Formula  Symmetry  Case  Functional  Remark  Result
cubic Ag3LiO2  No. 214  vacancy on the O sublattice, under the most favorable growth conditions for the defect  ML-r²SCAN with HSE06 band edges  further charges may be stable  midgap formation energy 1.21 eV
tetragonal AlAs4InSiZn  No. 82  -  ML-HSEsol  without LO-TO splitting  top zone-centre optical mode 410 cm⁻¹
Re(0001) on MoSi2(101) (molybdenum disilicide structure)  -  -  ML-r²SCAN+rVV10  this method failed a lab check  work of separation 4.53 J/m²
orthorhombic AsS3Sb  No. 62  interstitial H atom  an ML model of the study of a defect (r²SCAN+rVV10, against HSE06's band edges)  further charges may be stable  defect formation energy E_f (EF at midgap, most favorable chemical potentials) 0.79 eV